{"formula": "Ca3GeO5", "sg": "P63mc, hexagonal", "xc": "ML-r2SCAN", "total (electronic + ionic) dielectric constant": 11}